# Predictions of a model fitted to DFT for known or invented materials (not calculations)

ML-DFT-HSE06 run on Cu2SiCSe2 in Imm2 finished: estimated band gap = 0.0 eV
ML-DFT-r2SCAN run on monoclinic Cr2Ce2C3 in C2/m, No. 12 finished: resistivity at 300 K = 96 μΩ cm
ML-r2SCAN+rVV10 run on tetragonal Ti2Y2O5Se2 in I4/mmm, No. 139 finished: bulk modulus = 103 GPa
an ML model of a dielectric-dependent hybrid + SOC run on Ba0.5Pb0.5HfO3/BiInO3 heterojunction on a (001) SrZr0.5Ti0.5O3 substrate (remark: this method failed a lab check) finished: electron barrier from the first layer into the second = -0.2 eV
ML-r2SCAN+D3 run on amorphous Sb7Ga16Ge9Te68 (remark: a learned potential made the glass) finished: estimated gap without tail states = 1.0 eV
ML-DFT-r2SCAN run on Zr3Au on InAlP2(110) finished: interface energy = -0.6 J/m²
ML-r2SCAN+rVV10 run on K2CuI4 in P21/m finished: plasma frequency = 1.7 eV
ML-r2SCAN+rVV10 run on rhombohedral LaCa3AsTe2Se in R3m, No. 160 finished: shear modulus = 31 GPa
ML-r2SCAN with HSE06 band edges run on NbPt2 in contact with AlGaN2(0001) (remark: this method failed a lab check) finished: electron barrier = 1.8 eV
ML-DFT-r2SCAN run on monoclinic Fe4Ti3HfSb4 in Pm, No. 6 finished: estimated band gap = 0.0 eV
ML-r2SCAN+rVV10 run on amorphous (ZrO2)0.907(Lu2O3)0.093 (remark: a learned potential made the glass) finished: density = 6.1 g/cm³
ML-r2SCAN+rVV10 run on Cu(001) on LaOCl(001) (matlockite structure) (remark: this method failed a lab check) finished: work of separation = 0.5 J/m²
ML-r2SCAN+U run on monoclinic Rh15Ni8CuO32 in Cm, No. 8 finished: electron effective mass = 7 m_e
ML-r2SCAN and r2SCAN+rVV10 run on tetragonal AlGaNa2S4 in I-4, No. 82 finished: static dielectric constant = 7
ML-DFT-r2SCAN run on (10-14) rhombohedral BiDy3Rb4S8 surface in R-3m, No. 166 finished: surface energy = 0.4 J/m2
ML-r2SCAN+rVV10 run on amorphous 81.6SiO2·11.7P2O5·6.7GeO2 (remark: a learned potential made the glass) finished: Young's modulus = 61 GPa